Calculated results with some random noise added

diamond cubic Si (space group Fd-3m), nearest-neighbour pair of substitutional Zn on the Si site and a single S atom replacing Si; approximate HSE06; binding energy (Fermi level at mid-gap) 2.73 eV
m-ZrO2, 1NN complex of the Cl_O substitutional defect with substitutional Si on the Zr site; approximate HSE06 (remark: the host may rearrange around Cl_O–Si_Zr(+3)); energy gain upon Cl_O(+2) + Si_Zr(+1) → Cl_O–Si_Zr(+3) 1.43 eV